Machine-learning estimates, not calculations

| crystal | theory | remark | ideal work of separation [J/m2] |
|---|---|---|---|
| Pnma SrNbO3(100) on Cmcm CaAg(001) | ML-r2SCAN+rVV10 | - | 1.5 |
| Y$_{2}$C$_{3}$(110)/LaCuOSe(102) interface | ML-r2SCAN+rVV10 | this method failed a lab check: work of separation | 1.47 |
| AgMg(110) on Mo2B(101) (CuAl2 structure) | ML-r2SCAN+rVV10 | this method has passed no lab check, and failed one on pairs that react | 2.79 |
| P63/mmc Na3As(0001) on Immm RbO(001) | ML-r2SCAN+rVV10 | - | 0.22 |
| Fm-3m Co2FeAl(110) on Fm-3m KI(110) | ML-r2SCAN+rVV10 | this method failed a lab check: work of separation | 0.58 |
| Zr(0001)/Li$_{2}$Te(111) interface | ML-r2SCAN+rVV10 | this method failed a lab check: work of separation | 0.92 |
| LaGa$_{2}$(10$\bar{1}$2)/BeSe(110) interface | ML-r2SCAN+rVV10 | this method failed a lab check: work of separation | 0.79 |
| P63/mmc Zr(0001) on I41/amd ScVO4(110) | ML-r2SCAN+rVV10 | this method failed a lab check: work of separation | 3.03 |
| TaAs(001)/SrMoO$_{4}$(001) interface | ML-r2SCAN+rVV10 | this method failed a lab check: work of separation | 1.93 |
| Rh(001) on C49-type TiSi$_{2}$(010) | ML-r2SCAN+rVV10 | this method has passed no lab check, and failed one on pairs that react | 5.4 |
| Amm2 BaTiO3(100) on Pnnm FeAs2(101) | ML-r2SCAN+rVV10 | - | 0.84 |
| Fm-3m Pd(100) on I4/mcm Pt3Ge(211) | ML-r2SCAN+rVV10 | - | 3.56 |